Predictions of a model fitted to DFT for materials that may not exist

Crystal, Space group, Method, Resistivity times mean free path [×10⁻¹⁶ Ω m²]
La-Au-Zn compound La5Au4Zn, No. 123, ML-DFT (r2SCAN), 13.6
Sr5Ir14B10, Fmmm, ML-DFT (r2SCAN), 31.5
BaMgSc2Ga4Ni5, No. 127, ML-DFT (r2SCAN), 15.8
TaTi2SB8, No. 191, ML-DFT (r2SCAN), 12.7
Ni4GaO (nickel gallium oxide), No. 11, ML-DFT (r2SCAN), 18.6
Ta16Zn4Ga3Pt, Pm, ML-DFT (r2SCAN), 19.1
TmTa5B12 (thulium tantalum boride), No. 10, ML-DFT (r2SCAN), 13.1
SrSeFe3, Cm, ML-DFT (r2SCAN), 55.4
W2InPt, P4/mmm, ML-DFT (r2SCAN), 11.2
La-Y-Al-Au compound LaY5AlAu14, No. 6, ML-DFT (r2SCAN), 22.7
La-Ni-Pd compound LaNiPd, No. 71, ML-DFT (r2SCAN), 20.7
La3HfSb (lanthanum hafnium antimonide), No. 63, ML-r2SCAN+rVV10, 25.1
Fe-Mn-Au compound Fe3Mn2Au, No. 123, ML-DFT (r2SCAN), 12.2
Sc2Zn5Ni, Pma2, ML-DFT (r2SCAN), 14.5
Zr-Mg-Pd compound Zr4MgPd5, No. 123, ML-DFT (r2SCAN), 9.7
Sc-Ti-Zn-Ga compound ScTiZnGa, No. 115, ML-DFT (r2SCAN), 40.4